ML-DFT (r2SCAN) gives SrSi6N8 in Imm2 an ε_s of 12.4.